Estimates for ideal, clean interfaces

Task: estimate the surrogate r2SCAN+rVV10 result for I-4 Zr3Te(110) on Pm-3m MgPd(110).
Answer: ideal work of separation 2.82 J/m^2

Q: What does surrogate r2SCAN+rVV10 give for face-centered cubic Pt(110) deposited on trigonal Pd3P2S8(0001) (remark: this method failed a lab check: work of separation)?
A: The ideal work of separation is 1.05 J/m^2.